Pt6NbY (space group P4/mmm, tetragonal) by ML-r2SCAN => mean interband ε2 from 800 to 2500 nm 26.7
MgSr3Zr2 (space group P6_3/mmc, hexagonal) by ML-r2SCAN => permittivity at 633 nm (ε1) -5.1